# Neural-network predictions (not calculations)

When the orthorhombic PdSe2(001)/monoclinic TiS3(001) interface is calculated with ML-r²SCAN+rVV10 with HSE06 band edges, the E_v(PdSe2) - E_v(TiS3) is 0.56 eV.
When amorphous Ge32Te63Se5 is calculated with ML-HSE06 hybrid DFT (remark: a learned potential made the glass), the estimated electronic gap not counting tail states is 1.26 eV.
We ran ML-r²SCAN+rVV10 on TlYSe2 in #65 and found that its modulus of rigidity (G) is 25.4 GPa.
When LaGaO3/SrGeO3 on a (001) SrTiO3 substrate is calculated with an ML model of a dielectric-dependent hybrid+SOC (remark: this method failed a lab check), the E_v(LaGaO3) - E_v(SrGeO3) is -0.15 eV.
We ran ML-HSE06+SOC on In0.625Ga0.375As0.75P0.25/In0.1875Al0.8125As0.625Sb0.375 on InP(001) (remark: this method failed a lab check) and found that its E_v(In0.625Ga0.375As0.75P0.25) - E_v(In0.1875Al0.8125As0.625Sb0.375) is -0.10 eV.
We ran ML-GGA-PBEsol on Mn3TiSe6 in #146 and found that its electron-phonon resistivity at 300 K is 128 μΩ cm.
We ran ML-PBE0 on Rb5AlH2Cl6 in #212 and found that its enthalpy of formation is -1.64 eV per atom.
We ran ML-r2SCAN meta-GGA on the (041) surface of Gd2O3 in Cmce and found that its ionization potential is 5.61 eV.
When amorphous (Nb2O5)0.639(SiO2)0.262(TeO2)0.098 is calculated with ML-r2SCAN meta-GGA (remark: a learned potential made the glass), the static dielectric constant is 18.6.
When TiRuSi in #46 is calculated with ML-PBEsol+SOC, the electron-phonon resistivity at 300 K is 109 μΩ cm.
We ran ML-r²SCAN+rVV10 on C5H2F2S3 in #14 and found that its m_e* is 3.4 m_e.
When Cu(111) on La2O3(0001) (A-type sesquioxide structure) is calculated with ML-r²SCAN+rVV10 with HSE06 band edges, the E_c − E_F at the interface is 2.28 eV.